Estimated by a model fitted to DFT

When Fdd2 Y3Ge5(001) on R-3m CuInO2(11-20) is calculated with ML-r2SCAN+rVV10 (remark: this method failed a lab check: work of separation), the ideal work of separation (W_sep) is 1.46 J m-2. When Tm(10-10) grown on MgS(100) is calculated with ML-r2SCAN+rVV10 (remark: this method failed a lab check: work of separation), the ideal work of separation (W_sep) is 1.26 J m-2. When Mo(110) grown on Au(110) is calculated with ML-r2SCAN+rVV10, the ideal work of separation (W_sep) is 3.36 J m-2. We ran ML-r2SCAN+rVV10 on GeSe(100) grown on CaPtO3(010) and found that its ideal work of separation (W_sep) is 1.08 J m-2. When F-43m InP(111)A on R-3m RbLuSe2(0001) is calculated with ML-r2SCAN+rVV10, the ideal work of separation (W_sep) is 0.31 J m-2. When Mo2N(001) grown on tetragonal GeO2(100) is calculated with ML-r2SCAN+rVV10 (remark: this method failed a lab check: work of separation), the ideal work of separation (W_sep) is 2.19 J m-2. When BaCl2(001) grown on K2Pt(111) is calculated with ML-r2SCAN+rVV10, the ideal work of separation (W_sep) is 0.47 J m-2. We ran ML-r2SCAN+rVV10 on I41/amd WB(001) on P4/nmm PrOI(001) (remark: this method failed a lab check: work of separation) and found that its ideal work of separation (W_sep) is 0.27 J m-2.